formula; method; areal energy density of the interface [J/m^2]
niobium diboride/c-BN(110) interface; ML-r²SCAN; 3.87
gadolinium diboride/AlGaSb₂(001) interface; ML-r²SCAN; 0.45
Co2Si on Si(001), with segregated Cl; ML-r²SCAN; 0.74
cobalt distannide/indium arsenide (001) interface; ML-r²SCAN; 0.60
ZrIr3 on BP(001); ML-r²SCAN; 1.26
LaIr₂/silicon(001) interface, with interfacial As; ML-r²SCAN; -0.22
cobalt distannide/cadmium selenide (0001) interface; ML-r²SCAN; 0.31
NbN on ZnTe(001); ML-r²SCAN; 0.31